Machine-learning estimates, not calculations

zinc-blende InP, F on the P sublattice paired with the B-on-In substitution at nearest-neighbour distance | estimated HSE06 (remark: shallow levels aren't counted) | thermodynamic charge transition level (+2/0) from the valence band: 0.98 eV
hexagonal La2O3 (space group P-3m1), N_O-Zn_La pair | ML-predicted HSE06 (remark: shallow levels aren't counted) | -2/-4 level, VBM-referenced: 5 eV
3C-SiC, first-neighbour pair formed by a single P atom replacing Si and the Cl-on-Si substitution | estimated HSE06 (remark: shallow levels aren't counted) | +1/0 level relative to the VBM: 1.76 eV
anatase TiO2 (space group I41/amd), Mo on Ti's site next to Si on Ti's site | ML-predicted HSE06 (remark: shallow levels aren't counted) | +1/0 thermodynamic level (from VBM): 3.41 eV
β-Si3N4 (space group P63/m), first-neighbour pair formed by the Re_Si substitutional defect and Zn at a site normally held by Si | estimated HSE06 (remark: shallow levels aren't counted) | transition level for +1/0 relative to the VBM: 0.62 eV
α-Al2O3, As_O-C_O pair | ML-HSE06 (remark: shallow levels aren't counted) | energy of the +8/+7 transition above the valence band top: 0.07 eV
wurtzite AlN (space group P63mc), Nb_Al-Sn_Al complex | ML-estimated HSE06 (remark: shallow levels aren't counted) | -1/-2 thermodynamic level (from VBM): 5.48 eV
diamond cubic Si, interstitial Cr next to interstitial Li | estimated HSE06 (remark: shallow levels aren't counted) | (+2/+1) level measured from the valence band maximum: 0.63 eV
zinc-blende GaAs, substitutional C on the As site directly beside P on the Ga sublattice | surrogate HSE06 (remark: shallow levels aren't counted) | transition level above valence band (+1/0): 1.1 eV
HfZrO4 (space group Pc), nearest-neighbor pair of an oxygen vacancy and calcium in place of one hafnium atom, an ordered alloy | surrogate HSE06 (remark: shallow levels aren't counted) | -2/-4 ionization level above the VBM: 5.39 eV
α-quartz SiO2, Ga on O's site next to Hf on Si's site | ML-predicted HSE06 (remark: shallow levels aren't counted) | ε(+1/0) − E_V: 3.89 eV
BN (space group F-43m), O on the N site beside Hf on the B site | ML-predicted HSE06 (remark: shallow levels aren't counted) | +2/+1 charge-state transition energy above the VBM: 3.44 eV